| crystal | space group | theory | result |
|---|---|---|---|
| Sn₂B₂O₅ | No. 1 | ML-r2SCAN | elastic constant (C44) 33.5 GPa |
| Zr3TiGa2 | P4/mmm | ML-r2SCAN | daylight through a 10 nm film 21.0 % |
| Mn₁₀Al₂Fe₅Se₃ | No. 216 | ML-r2SCAN | spin polarisation at Fermi level -12 % |
| Cu₂ZnP₈ | No. 14 | ML-r2SCAN | gap slope with pressure -28 meV/GPa |